Approximate values: calculated results with some random noise added.

With approximate hybrid DFT (HSE06), the association energy (positive = bound) for neutral pair from neutral constituents for C on O's site next to Zr on Si's site in α-quartz SiO2 (P3221) is about -0.4 eV.
For the association energy (positive = bound) for neutral pair from neutral constituents of a complex of indium-site molybdenum and indium-site silicon in cubic indium oxide, approximate hybrid DFT (HSE06) yields 0.29 eV.
The association energy (positive = bound) for neutral pair from neutral constituents for a complex of silicon-site aluminum and silicon-site gallium in alpha-quartz silica (P3₂21), according to approximate hybrid DFT (HSE06), is about 0.90 eV.
In approximate hybrid DFT (HSE06), the association energy (positive = bound) for neutral pair from neutral constituents associated with a complex of aluminum-site boron and nitrogen-site oxygen in wurtzite aluminum nitride (P6₃mc) is about 2.05 eV.
For Zr on Hf's site next to Zr on Hf's site in monoclinic HfO2 (P21/c), the approximate hybrid DFT (HSE06) association energy (positive = bound) for neutral pair from neutral constituents is 0.21 eV.
Result for a vacancy of Zn next to a vacancy of Zn in ZnTe (F-43m) (remark: the host may rearrange around v_Zn–v_Zn(0); v_Zn–v_Zn can rearrange into a lower defect), approximate hybrid DFT (HSE06) level, association energy (positive = bound) for neutral pair from neutral constituents: 0.72 eV.
Next is a complex of carbon-site oxygen and an interstitial hydrogen atom in 3C-silicon carbide (F4̄3m), where approximate hybrid DFT (HSE06) puts the association energy (positive = bound) for neutral pair from neutral constituents at about 2.16 eV.
The approximate hybrid DFT (HSE06) association energy (positive = bound) for neutral pair from neutral constituents for a complex of hafnium-site aluminum and oxygen-site nitrogen in monoclinic hafnium oxide (P2₁/c) is about 2.4 eV.
Approximate hybrid DFT (HSE06) association energy (positive = bound) for neutral pair from neutral constituents for a complex of zinc-site aluminum and the sulfur vacancy in zinc-blende ZnS (F4̄3m): about 0.3 eV.
Modelling Ca on Hf's site next to a vacancy of O in monoclinic HfO2 (P21/c) (remark: the host may rearrange around Ca_Hf(0)) with approximate hybrid DFT (HSE06), one finds that the association energy (positive = bound) for neutral pair from neutral constituents is about 6.76 eV.
Turning to a complex of nitrogen-site carbon and the nitrogen vacancy in beta-silicon nitride, the approximate hybrid DFT (HSE06) association energy (positive = bound) for neutral pair from neutral constituents amounts to 2.18 eV.
In approximate hybrid DFT (HSE06), the association energy (positive = bound) for neutral pair from neutral constituents associated with a complex of a substitutional gallium atom and a substitutional sulfur atom in diamond-cubic germanium (Fd3̄m) is 0.8 eV.
Note that the approximate hybrid DFT (HSE06) association energy (positive = bound) for neutral pair from neutral constituents for a complex of oxygen-site fluorine and the oxygen vacancy in monoclinic zirconia (P2₁/c) is 0.1 eV.
System: a complex of zinc-site gallium and zinc-site magnesium in wurtzite zinc oxide (P6₃mc); functional: approximate hybrid DFT (HSE06); association energy (positive = bound) for neutral pair from neutral constituents: about -0.2 eV.
